Estimated by a model fitted to DFT

estimated r²SCAN+rVV10 gives Fd-3m ZrW2(111) on Fd-3m YPt2(111) a work of separation per unit area of 5.23 J m-2.